Properties predicted by machine learning for materials that may not exist (not first-principles results):

With ML-r2SCAN, we obtain for Ca1 Ir1 Si3 (No. 107) an imaginary dielectric function ε2 (interband only) at 3 eV of 11.6. Calculations on Ba3 Pr2 Rb1 Te6 (No. 44) with ML-r²SCAN+rVV10 yield an imaginary dielectric function ε2 (interband only) at 3 eV of 2.94. With ML-r2SCAN, we obtain for Bi2 Ru1 Sb2 V2 (No. 12) an imaginary dielectric function ε2 (interband only) at 3 eV of 22.5. With ML-r2SCAN, we obtain for Au4 Pd2 Sc5 Y5 (No. 123) an imaginary dielectric function ε2 (interband only) at 3 eV of 8.3. Calculations on Cr14 Nb1 Zr1 (No. 65) with ML-r2SCAN yield an imaginary dielectric function ε2 (interband only) at 3 eV of 23.6. With ML-r2SCAN, we obtain for B4 Lu2 Mg1 Si5 (No. 191) an imaginary dielectric function ε2 (interband only) at 3 eV of 14.6. Calculations on K2 Mg1 Rh3 (No. 123) with ML-r2SCAN yield an imaginary dielectric function ε2 (interband only) at 3 eV of 7.49. Calculations on B4 Mo3 Ru5 Sc2 Si2 Zn1 (No. 127) with ML-r2SCAN yield an imaginary dielectric function ε2 (interband only) at 3 eV of 20.0.